Surrogate-model predictions

- cubic gallium arsenide, vacancy–Li complex (V_As–Liᵢ): ML-estimated HSE06 (remark: shallow levels aren't counted) transition level above valence band (0/-2) 1.24 eV
- 2H-molybdenum disulfide, Be–Li complex (Be_Mo–Liᵢ): ML-HSE06 (remark: shallow levels aren't counted) transition level above valence band (0/-1) 0.04 eV
- silicon-I, Co–O complex (Coᵢ–Oᵢ): ML-predicted HSE06 (remark: shallow levels aren't counted) transition level above valence band (+1/0) 1.11 eV
- orthorhombic HfO₂ (hafnium oxide) in Pca2₁, H–Li complex (Hᵢ–Liᵢ): ML-predicted HSE06 (remark: shallow levels aren't counted) transition level above valence band (0/-2) 5.56 eV
- cubic boron nitride, Fe–Fe complex (Fe_B–Feᵢ): ML-predicted HSE06 (remark: shallow levels aren't counted) transition level above valence band (+2/+1) 1.2 eV
- α-Al2O3 in R-3c, Hf on Al's site next to interstitial vanadium (V, which isn't a vacancy): surrogate HSE06 (remark: shallow levels aren't counted) transition level above valence band (+3/+2) 3.4 eV
- 4H-silicon carbide, Al–Ti complex (AlSi–TiC): estimated HSE06 (remark: shallow levels aren't counted) transition level above valence band (0/-1) 1.82 eV
- monoclinic HfZrO₄ (HZO) in Pc, vacancy–Mn complex (V_O–Mnᵢ), ordered alloy structure: estimated HSE06 (remark: shallow levels aren't counted) transition level above valence band (-1/-2) 5.13 eV
- wurtzite BeO in P63mc, Si on Be's site next to interstitial Cl: estimated HSE06 (remark: shallow levels aren't counted) transition level above valence band (+3/+2) 3.3 eV
- β-silicon nitride, Mg–Mn complex (Mg_Si–Mnᵢ): ML-predicted HSE06 (remark: shallow levels aren't counted) transition level above valence band (+2/+1) 0.44 eV
- zinc-blende GeSi in F4̄3m, Ag–W complex (AgGe–WSi), ordered alloy structure: ML-predicted HSE06 (remark: shallow levels aren't counted) transition level above valence band (0/-1) 0.79 eV
- wurtzite zinc oxide in P6₃mc, Li–Te complex (LiZn–TeO): ML-HSE06 (remark: shallow levels aren't counted) transition level above valence band (+1/0) 1.03 eV
- germanium-I, Re–C complex (Re_Ge–Cᵢ): estimated HSE06 (remark: shallow levels aren't counted) transition level above valence band (+1/0) 0.5 eV
- rutile GeO2 in P42/mnm, Na on Ge's site next to Y on Ge's site: ML-HSE06 (remark: shallow levels aren't counted) transition level above valence band (-2/-3) 2.04 eV
- rhombohedral lanthanum aluminate, Cu–H complex (Cu_Al–Hᵢ): ML-estimated HSE06 (remark: shallow levels aren't counted) transition level above valence band (0/-1) 2.56 eV
- wurtzite gallium nitride in P6₃mc, Cr–H complex (Crᵢ–Hᵢ): surrogate HSE06 (remark: shallow levels aren't counted) transition level above valence band (+1/0) 2.57 eV